Output of a DFT surrogate for possibly hypothetical materials (not simulated directly).

With ML-r2SCAN+rVV10 with HSE06 band edges, we obtain for an indium antisite on the arsenic site in In4CsAs3Se2 (P-4m2, #115) (remark: further charges may be stable) a transition level ε(−1/0) measured from the VBM of 0.69 eV.

Calculations on TiB on top of BeTe(001) with ML-r2SCAN with HSE06 band edges (remark: this method failed a lab check) yield an electron barrier height of 1.69 eV.

Calculations on a magnesium antisite on the lanthanum site in Mg2La2PbO7 (I4/mmm, #139) with ML-HSE06 (remark: further charges may be stable) yield a transition level ε(0/+1) measured from the VBM of 0.51 eV.

With ML-r2SCAN+rVV10 with HSE06 band edges, we obtain for an indium antisite on the tellurium site in InSiGeTe4 (P-31m, #162) (in the growth that favours it most) (remark: further charges may be stable) a formation energy ΔEf with the Fermi level at the center of the bandgap of 1.62 eV.

Calculations on PdCu on top of F-terminated diamond(100) with ML-r2SCAN with HSE06 band edges (remark: this method failed a lab check) yield an electron barrier height of 1.58 eV.

With ML-r²SCAN, we obtain for PdNiCu2Sc4 (Cmcm, #63) a modulus of rigidity of 38.2 GPa.

Calculations on Os2BaP2 (I4/mmm, #139) with ML-r²SCAN yield a predicted band gap of 0.00 eV.

Calculations on R-3m LiRhO2(0001) on I-42d CuGaS2(110) with ML-r2SCAN+rVV10 with HSE06 band edges yield a valence band offset of the film with respect to the substrate of 0.60 eV.

Calculations on the (01-1) surface plane of Li18RbCs2B6O18F3 (P-1, #2) (from the bulk band edges) with ML-r²SCAN yield a VBM depth below vacuum of 4.64 eV.

With ML-r²SCAN, we obtain for GaAlMg3CaK2S8 (P1, #1) a high-frequency dielectric constant ε∞ (r2SCAN) of 3.82.

With ML-r2SCAN with HSE06's shift, we obtain for a-Si0.93Ba0.07O1.93 (remark: a learned potential made the glass; this method failed a lab check) a predicted optical band gap (Tauc) of 7.01 eV.

Calculations on ZrOs2 on Ge(001) with ML-r²SCAN yield a γ_int of 0.59 J/m².